Machine-learning estimates, not calculations

Q: What does ML-HSE06 give for the nearest-neighbour pair of a single Nb atom replacing In and Mn at a site normally held by In in zinc-blende InP?
A: The defect-pair binding energy for Mn_In(-1) + Nb_In(+1) → Mn_In–Nb_In(0) is 0.48 eV.

Q: What does surrogate HSE06 give for the In-on-Ga substitution and an interstitial O atom side by side in zinc-blende GaAs in F-43m?
A: The binding energy (positive if they attract) (In_Ga(0) + O_i(0) → In_Ga–O_i(0)) is -0.05 eV.

Task: estimate the ML-predicted HSE06 result for the Se_O substitutional defect and Se on the O sublattice side by side in alpha-Al2O3.
Answer: binding energy (attraction positive) for Se_O(0) + Se_O(0) → Se_O–Se_O(0) 0.31 eV

Task: estimate the surrogate HSE06 result for substitutional B on the Si sublattice paired with Sb in place of one Si atom in 4H-SiC.
Answer: energy released by the reaction B_Si(-1) + Sb_Si(+1) → B_Si–Sb_Si(0) 0.62 eV

Task: estimate the ML-predicted HSE06 result for a single Ti atom replacing Ga adjacent to a single Fe interstitial in crystalline InGaZnO4, with Ga and Zn ordered in rows.
Answer: binding energy for E_F pinned at mid-gap -0.49 eV

Task: estimate the estimated HSE06 result for the Si vacancy and Sc occupying one Si site on neighbouring sites in β-Si3N4.
Answer: energy released by the reaction Sc_Si(+1) + v_Si(0) → Sc_Si–v_Si(+1) 2.32 eV

Q: What does ML-predicted HSE06 give for a single Ta atom replacing Zr and Ti at a site normally held by Hf side by side in HfZrO4 in Pc (an ordered alloy)?
A: The binding energy for E_F pinned at the host's own trapped hole's level is -0.06 eV.

Q: What does ML-predicted HSE06 give for an interstitial C atom with substitutional Hf on the Ga site as its nearest neighbour in β-Ga2O3?
A: The reaction energy gain for Hf_Ga(+1) + C_i(+2) → Hf_Ga–C_i(+3) is -0.86 eV.

Task: estimate the estimated HSE06 result for interstitial Li next to interstitial O in germanium.
Answer: pair binding energy at total charge +1 0.38 eV

Task: estimate the ML-estimated HSE06 result for a missing O atom beside Te at an O site in B4 ZnO.
Answer: binding energy (positive if they attract) (Te_O(0) + v_O(0) → Te_O–v_O(0)) 0.57 eV

Q: What does ML-estimated HSE06 give for the Ba_B-W_B complex in cubic BN?
A: The binding energy (positive if they attract) (Fermi level at mid-gap) is 1.57 eV.

Q: What does ML-estimated HSE06 give for the nearest-neighbour configuration of Nb on the Si sublattice and interstitial Be in zircon (ZrSiO4) (remark: shallow levels aren't counted)?
A: The ε(+1/0) − E_V is 5.04 eV.

Q: What does ML-estimated HSE06 give for substitutional Mg on the Si site adjacent to the Au-on-Si substitution in silicon (remark: shallow levels aren't counted)?
A: The (0/-1) level measured from the valence band maximum is 0.49 eV.

Task: estimate the ML-predicted HSE06 result for I on S's site next to W on S's site in bulk 2H-WS2.
Answer: binding energy (positive if they attract) (between neutral defects) 0.63 eV

Q: What does ML-estimated HSE06 give for a complex of fluorine replacing a nitrogen atom and hafnium at a gallium site in wurtzite GaN in P63mc?
A: The complex binding energy for total charge +1 is 0.52 eV.

Q: What does surrogate HSE06 give for a Ge_Sn substitution next to a cobalt atom at an interstitial site in rutile SnO2?
A: The energy gain upon Ge_Sn(0) + Co_i(+3) → Ge_Sn–Co_i(+3) is 0.46 eV.

Task: estimate the ML-HSE06 result for the V_Zr defect adjacent to the Sc_Zr substitutional defect in monoclinic ZrO2 (remark: shallow levels aren't counted).
Answer: ε(-1/-2) above the valence band maximum 2.14 eV

Task: estimate the estimated HSE06 result for the Ti_Mg-V_Mg pair [-2] in MgO in Fm-3m (rock-salt).
Answer: migration barrier 2.53 eV

Q: What does surrogate HSE06 give for the nearest-neighbour pair of one Y atom in place of a host Si atom and a single As atom replacing Si in α-quartz SiO2?
A: The pair binding energy for a Fermi level at mid-gap is 1.57 eV.

Task: estimate the surrogate HSE06 result for the Nb_Hf-Co_i complex in monoclinic HfO2 in P21/c (remark: shallow levels aren't counted).
Answer: energy of the +4/+3 transition above the valence band top 1.21 eV

Task: estimate the ML-r2SCAN result for Mo_int carrying total charge +3 in rutile GeO2.
Answer: activation energy for migration 2.04 eV

Q: What does estimated HSE06 give for interstitial F next to interstitial N in zinc-blende GaSb in F-43m?
A: The binding energy (positive if they attract) (F_i(-1) + N_i(+1) → F_i–N_i(0)) is 0.78 eV.

Q: What does estimated r2SCAN give for N(Nb) diffusing via V(Nb) in Nb in Im-3m (bcc)?
A: The diffusion barrier is 1.25 eV.

Task: estimate the ML-estimated HSE06 result for a nearest-neighbor pair of a gallium atom occupying a molybdenum site and a Cl_S substitution in bulk 2H-MoS2 (remark: shallow levels aren't counted).
Answer: transition level below conduction band (-1/-2) 0.57 eV